Estimates, from a fitted model

ML-estimated enthalpy of formation [eV atom⁻¹]
Co0.83Fe2.17O4 | -1.63
Mn0.7544Ca0.1886O [Fm-3m] | -2.28
LaP3 | -0.95
MgGa3 | -0.12
Pb2In3Al3RbBr23 | -1.18
VAsO4 | -1.93
MnCdO3 | -1.68
FeCrO4 | -1.72